# Surrogate-model predictions

ML-hybrid DFT (HSE06) run on CuAlCl₄ (I4̄, tetragonal) finished: estimated band gap with SOC = 4.6 eV
ML-DFT (r2SCAN) run on Sc2TiRe3Ni6 (P4/mmm) finished: atomization energy per atom = 5.6 eV atom⁻¹
ML-r2SCAN+rVV10 run on Pb(BF₄)₂ (C2/m, monoclinic) finished: V/N = 12 Å³/atom
ML-r2SCAN+rVV10 run on amorphous LaNaZrGeOx (La:Na:Zr:Ge = 31:26:24:19) (remark: a learned potential made the glass) finished: mean cationic coordination number ⟨CN⟩ = 5.8